1. Ho₄Rh₇Ge₆ (#229): ML-DFT-r2SCAN phonon-limited resistivity at 300 K 46 μΩ cm
2. P4mm BaTiO₃ (110) covered by Pnma MoO₃ (100), fit 4: ML-r2SCAN+rVV10 (remark: this method failed a lab check) work of separation 0.4 J/m²
3. Ta₂Mo₂O₁₁ (#166): ML-DD-r2SCANH with spin-orbit coupling estimated band gap 4.9 eV
4. Ra₆YBi(BO₃)₆ (#148): ML-PBE0 estimated band gap 5.8 eV
5. In₀.₃₁₂₅Al₀.₃₁₂₅Ga₀.₃₇₅N–GaN heterointerface, strained to Al₀.₄₇Ga₀.₅₃N (101̄0): ML-HSE06 with spin–orbit coupling (remark: this method failed a lab check) electron barrier from the first layer into the second 0.5 eV
6. ZrS₃ (#63), As on the S site (As_S): ML-r2SCAN+rVV10 with HSE06 band edges (remark: further charges may be stable) transition level above valence band (+1/0) 0.8 eV
7. CaPd (Pm-3m): ML-DFT-r2SCAN phonon-limited resistivity at 300 K 7 μΩ cm
8. GaAs₁₋ₓSbₓ (x = 0.8125)–GaAs₁₋ₓSbₓ (x = 0.5625) heterointerface, strained to In₀.₂₅Al₀.₇₅Sb (001): ML-HSE06 with spin–orbit coupling (remark: this method failed a lab check) hole barrier from the first layer into the second 0.0 eV
9. CuSn (C2/m), (010) surface: ML-BEEF-vdW, on RPBE's structures adsorption energy of S by BEEF-vdW -0.7 eV
10. BaGa₂S₂Se₂ (#66), (131) surface plane: ML-r2SCAN+rVV10 surface energy 0.5 J/m²
11. BaGe₇N₁₀ (#7), missing N atom (V_N): ML-DD-RSH-CAM (remark: further charges may be stable) transition level above valence band (0/-1) 3.1 eV
12. SrHfO3/SrHf0.75Ti0.25O3 on SrGeO3(001): an ML model of a dielectric-dependent hybrid with spin–orbit coupling (remark: this method failed a lab check) hole barrier from the first layer into the second -0.1 eV